Estimates, from a fitted model

Columns: ML-estimated enthalpy of formation [eV/atom]; ML-estimated Debye temperature [K]; ML-estimated volume per atom [Å³]; ML-estimated linear coefficient of thermal expansion [ppm/°C]
BiS0.26Se0.74I is -0.37 129 31 22
Rb(CuTe)2 is -0.51 171 27 30
Cl7H15N6Nb2 (Cmcm) is -0.73 269 12.9 30
Dy0.8Y0.2BO3 is -3.42 514 11.3 6.5
CaCe3Sn6Cl2O26 is -2.12 367 14.3 9
Er3In5O12 is -2.70 419 13.4 8
Br9Ho2K3 is -2.13 142 34 30
Ba2GaO6Ta is -3.10 440 13.2 9